| crystal | symmetry | system | method | remark | result |
|---|---|---|---|---|---|
| film of NiAl (110) on ZnO (101̄0) | - | - | ML-r2SCAN+rVV10 with HSE06 band edges | - | φ_Bn -0.1 eV |
| KBePO₄ | Pna2₁ | Cl_O, optimal growth conditions for forming the defect | ML-r2SCAN with HSE06 band edges | further charges may be stable | defect formation energy E^f for a mid-gap Fermi level 2.3 eV |
| Rh (100)–1L SnSe interface | - | - | ML-r2SCAN+rVV10 with HSE06 band edges | this method failed a lab check | φ_Bn 0.4 eV |
| glassy Si₂₃As₁₀Se₆₇ | - | - | an ML model of a learned potential | - | mass density ρ_m 3.3 g/cm³ |